Surrogate-model predictions

According to ML-predicted HSE06, In on C's site next to Si on C's site in 4H-SiC (space group P63mc) has a charge-conserving binding energy for In_C(0) + Si_C(0) → In_C–Si_C(0) of 0.31 eV. According to surrogate HSE06, a defect pair of vanadium at an interstitial site and potassium at an interstitial site in quartz (SiO2) (space group P3221, #154) has a pairing energy (K(i)^{•} + vanadium(i)^{×} → (K(i)-vanadium(i))^{•}, energy released on pairing) of 0.51 eV. At the ML-estimated HSE06 level, La on In's site next to interstitial Mn in c-In2O3 shows a binding energy (positive if they attract) (La_In(0) + Mn_i(+3) → La_In–Mn_i(+3)) of 0.2 eV. At the ML-predicted HSE06 level, the Be_Al-Cr_i complex in wurtzite AlN (space group P63mc) shows a fixed-charge binding energy for Be_Al(-1) + Cr_i(0) → Be_Al–Cr_i(-1) of 0.69 eV. At the surrogate HSE06 level, N substituting for O directly beside Ba substituting for Zr in m-ZrO2 shows a binding energy (Fermi level at the conduction band's bottom) of -0.72 eV. According to estimated HSE06, interstitial Fe next to interstitial H in monoclinic HfO2 has a binding energy (positive if they attract) (Fe_i(-2) + H_i(-1) → Fe_i–H_i(-3)) of -0.01 eV. According to ML-estimated HSE06, a single Mg atom replacing Al in the first coordination shell of the Ta-on-Al substitution in α-Al2O3 has a binding energy (positive if they attract) (Mg_Al(-1) + Ta_Al(-1) → Mg_Al–Ta_Al(-2)) of -0.23 eV. According to ML-HSE06, a complex of a single N interstitial and Sn substituting for Ga at nearest-neighbour separation in wurtzite GaN has a reaction energy gain for Sn_Ga(+1) + N_i(-1) → Sn_Ga–N_i(0) of 0.68 eV. At the ML-estimated HSE06 level, the Ru_Ge-O_i pair in germanium shows a binding energy of the complex formed via Ru_Ge(0) + O_i(0) → Ru_Ge–O_i(0) of 0.45 eV. At the ML-estimated hybrid DFT (HSE06) level, Sr on Zn's site next to interstitial vanadium (V, which isn't a vacancy) in InGaZnO4 (space group P2/m) (an ordered alloy) shows a binding energy E$_{b}$ (positive means attraction) for Fermi level at the valence band maximum of -0.05 eV. At the ML-predicted HSE06 level, a nearest-neighbor pair of a Si_In substitution and a Mo_In substitution in zinc-blende InP shows a binding energy in the neutral charge state of 0.32 eV. According to estimated HSE06, a Cr_i interstitial paired with a Ni atom at an interstitial site in hexagonal La2O3 has an energy lowering upon pairing, Cr_i(+3) + Ni_i(+2) → Cr_i–Ni_i(+5) of -0.64 eV.